Estimates for ideal, clean interfaces

- cubic FeRh(100)/body-centered cubic Li(100): ML-predicted r²SCAN+rVV10 work per unit area to separate the interface into two free surfaces 2.7 J m-2
- monoclinic TaSb$_{2}$(10$\bar{1}$)/C15 PrPt$_{2}$(111): ML-predicted r²SCAN+rVV10 work per unit area to separate the interface into two free surfaces 2.3 J m-2
- orthorhombic BaAg$_{2}$(112)/orthorhombic FeAl$_{3}$Si$_{2}$(110): ML-predicted r²SCAN+rVV10 work per unit area to separate the interface into two free surfaces 1.7 J m-2
- hexagonal VB$_{2}$(10$\bar{1}$1)/orthorhombic SrZnO$_{2}$(001): ML-predicted r²SCAN+rVV10 (remark: this method failed a lab check: work of separation) work per unit area to separate the interface into two free surfaces 1.6 J m-2